Estimated by a model fitted to DFT

ML-predicted r²SCAN+rVV10 run on I4/m Zr5Te4(100) on R-3m RbSmO2(10-14) (remark: this method failed a lab check: work of separation) finished: work of interfacial separation = 0.47 J/m2
ML-predicted r²SCAN+rVV10 run on Cu15Si4 (100)/InSb (100) (remark: this method failed a lab check: work of separation) finished: work of interfacial separation = 1.51 J/m2